Ga2 O5 Ta1 (#1)
functional: ML-DFT-r2SCAN
static dielectric constant κ: 25.9

Ca1 Ge1 Mn2 O6 (#146)
functional: ML-r2SCAN+U and HSE06
static dielectric constant κ: 15.0